Estimates, from a fitted model

# ML-estimated Debye characteristic temperature [K]; ML-estimated formation enthalpy [eV/at.]; ML-estimated CTE [ppm/°C]; ML-estimated highest zone-centre phonon frequency [cm-1]; ML-estimated hardness [GPa]
Mn4Pr3Rh4 is 207, -0.44, 11.8, 238, 3.84
CaCo2S2 is 373, -0.99, 16.5, 370, 3.45
TiRhSb is 332, -0.88, 8.7, 234, 6.4
ONi2B2Ru is 466, -0.63, 9.8, 832, 10.4
Na3Zn1.9Ba0.1SbO6 is 461, -1.90, 16.8, 632, 3.45
TeNi4Mn is 283, -0.22, 13.1, 275, 3.32
NdTa5O8 is 425, -2.77, 7.1, 716, 14.2
Ba2MnP2 is 238, -1.10, 14.3, 322, 3.01
TaSe0.91O1.09 is 224, -1.91, 8.7, 600, 6.6
Fe0.99Mg0.06Te is 188, -0.17, 16.4, 269, 1.81
Mn2GeN is 426, -0.36, 14.9, 558, 4.50
Cr0.9Co0.1 is 556, 0.06, 9.4, 333, 6.1
Bi0.2Ge0.8Au2 is 149, 0.00, 17.8, 185, 2.35
La0.56Ir0.44 is 156, -0.69, 10.1, 179, 3.49
Cu3Te0.15Mn0.85 is 322, -0.01, 15.9, 266, 3.77
NSi2 is 681, -0.45, 4.6, 772, 15.4